# Approximate values from a learned model for materials that may not exist

Calculations on SiO2/HfO2 (amorphous, oxide dipole layer with Ra/La = 50/50, Ra + La dose: 10.9×10¹⁴ atoms/cm²) with ML-DFT (r2SCAN) (remark: a learned potential made the glass; this method failed a lab check; the HfO2 is largely crystalline) yield a threshold shift of -0.915 V. With ML-r2SCAN with HSE06 band edges, we obtain for a chromium substitutional on tin in SrSnO3 [R-3, no. 148] (in the growth limit that most favours this defect) (remark: further charges may be stable) a formation energy with Fermi level in mid gap of 0.89 eV. With ML-r2SCAN+rVV10, we obtain for Cs2Ag2Cu2KVTe8 [P2_1, no. 4] (temperature: 300) a mean lattice thermal conductivity with one isotope of each element at 300 K by the Boltzmann equation in r2SCAN of 0.291 W/(m K). Calculations on amorphous Se0.51Te0.31Si0.1As0.08 with an ML model of a learned potential yield a density of 4.43 g/cm³. Calculations on CoAs on Si(111), with segregated Zn with ML-DFT (r2SCAN) yield an interface energy of 0.67 J/m². With ML-r2SCAN+rVV10, we obtain for monolayer SnO on Zn(10-10) a unrelaxed work of separation of 0.36 J/m². Calculations on amorphous Sb0.51Te0.34Ge0.15 with ML-r2SCAN+rVV10 (remark: a learned potential made the glass) yield a formation energy of 0.08 eV/atom. With an ML model of the study of adsorption in HSE06 (starting from r2SCAN's structures), we obtain for the Gd6Mg2NiO12(11-1) surface [C2/c, no. 15] an adsorption energy of OH by HSE06 of 0.46 eV. With ML-DFT (r2SCAN), we obtain for a neutral copper vacancy in Cs2Cu2ThS4 [C2/m, no. 12] (μ_Cu at the Cu-rich limit) a defect formation energy of 0.56 eV. With ML-DFT (r2SCAN), we obtain for a neutral indium vacancy in ScInO3 [R-3c, no. 167] (μ_In at the In-rich limit) a defect formation energy of 9.04 eV. Calculations on FeGa3 [P4_2/mnm, no. 136] with ML-DFT (r2SCAN) yield an electronic permittivity of 22.7. Calculations on a film of ScGa on diamond(100) with ML-r2SCAN with HSE06 band edges (remark: this method failed a lab check) yield an electron barrier of 3.96 eV. Calculations on YAu on AlSb(001) with ML-r2SCAN with HSE06 band edges (remark: this method failed a lab check) yield an electron barrier of 0.61 eV. With ML-r2SCAN+rVV10, we obtain for Ti3Bi4Mo6S4O30 [Pmn2_1, no. 31] a shear modulus of 39.2 GPa. Calculations on Co on Mg's site in Mg2C [Fm-3m] with ML-hybrid DFT (HSE06) (remark: further charges may be stable) yield a transition level above valence band (+1/0) of 0.42 eV. Calculations on a ZnHf/amorphous HfO2 gate stack with ML-DFT (r2SCAN) (remark: a learned potential made the glass; this method failed a lab check) yield an effective work function of 3.57 eV.